amorphous Se0.5Nb0.44S0.06 by ML-r2SCAN+rVV10 (remark: a learned potential made the glass) -> energy of formation ΔEf -0.7 eV/atom
Pnma Ni2Si(001) on Fm-3m Cu(110), fit 2 by ML-r2SCAN+rVV10 (remark: this method failed a lab check) -> work of separation W_sep 3.7 J/m²
SrAc2MnTe5 (I4/mcm), neutral Ac vacancy, Ac-rich by ML-DFT (r2SCAN) -> defect formation energy 6.0 eV
K3In2AlSe6 (No. 140), (213)-oriented surface by ML-r2SCAN+rVV10 -> surface energy γ 0.4 J/m²
amorphous tungsten oxynitride (WO1.229N1.181) by ML-r2SCAN+rVV10 (remark: a learned potential made the glass) -> density 8.2 g/cm³
amorphous Si0.82Ti0.18Ox by an ML model of a learned potential -> density 2.3 g/cm³
amorphous zinc zirconium oxynitride (Zn0.93Zr0.07O0.301N0.513) by ML-r2SCAN with HSE06's shift (remark: a learned potential made the glass; this method failed a lab check) -> estimated Tauc gap 1.9 eV
amorphous Si0.47Ta0.29La0.24O2.02 by ML-DFT (r2SCAN) (remark: a learned potential made the glass) -> per-atom formation energy -3.1 eV/atom